Neural-network predictions for materials that may not exist (not first-principles results):

Task: estimate the ML-r2SCAN result for Y2Zn3Ge4 (space group Cmce).
Answer: Im ε_inter at ħω = 5 eV 8.06